Estimates for ideal, clean interfaces

According to ML-estimated r2SCAN+rVV10, a film of InGaP2(100) [zincblende (110)] on Ca3Ti2O7(100) has a separation work of 0.82 J/m².

At the ML-estimated r2SCAN+rVV10 level, a film of ScAl3(100) on LiF(100) (remark: this method failed a lab check: work of separation) shows a separation work of 0.55 J/m².

At the ML-estimated r2SCAN+rVV10 level, a film of TbZn(110) on TaTe2(20-1) shows a separation work of 1.44 J/m².

According to ML-estimated r2SCAN+rVV10, a film of AlP(110) on BaCu2O2(001) has a separation work of 1.57 J/m².

At the ML-estimated r2SCAN+rVV10 level, P-3m1 Ta2C(0001) on P63mc MoN(11-20) shows a separation work of 4.57 J/m².

According to ML-estimated r2SCAN+rVV10, a film of NdGa2(10-12) on Al(100) has a separation work of 1.99 J/m².

According to ML-estimated r2SCAN+rVV10, a film of YMg(100) on CaF2(110) (remark: this method failed a lab check: work of separation) has a separation work of 1.2 J/m².

According to ML-estimated r2SCAN+rVV10, Pnma IrGe(011) on I4/m Ga2Te5(100) (remark: this method failed a lab check: work of separation) has a separation work of 0.83 J/m².

At the ML-estimated r2SCAN+rVV10 level, Fm-3m LiF(100) on I-42d CaGeN2(100) shows a separation work of 0.62 J/m².

According to ML-estimated r2SCAN+rVV10, a film of K2Te(111) on ZrCl2(0001) has a separation work of 0.13 J/m².

According to ML-estimated r2SCAN+rVV10, a film of Fe3Al(100) on CuAu(110) has a separation work of 3.25 J/m².

At the ML-estimated r2SCAN+rVV10 level, Fdd2 Ag2O3(110) on R-3 CaSnO3(10-14) shows a separation work of 1.61 J/m².

At the ML-estimated r2SCAN+rVV10 level, a film of Co2Si(100) on AlTi4N3(0001) shows a separation work of 5.39 J/m².

According to ML-estimated r2SCAN+rVV10, Rh(111) on B-ended Ta2B(001) (CuAl2 structure) (remark: this method has passed no lab check, and failed one on pairs that react) has an ideal work of separation (W_sep) of 5.31 J/m².

At the ML-estimated r2SCAN+rVV10 level, SrSnO3(001) (orthorhombic perovskite type) covered by Al(001) (remark: this method failed a lab check: a work of adhesion's change between two substrates) shows an ideal work of separation (W_sep) of 2.47 J/m².

At the ML-estimated r2SCAN+rVV10 level, a film of LaCuO3(01-12) on ZnO(10-10) (remark: this method failed a lab check: work of separation) shows a separation work of 1.38 J/m².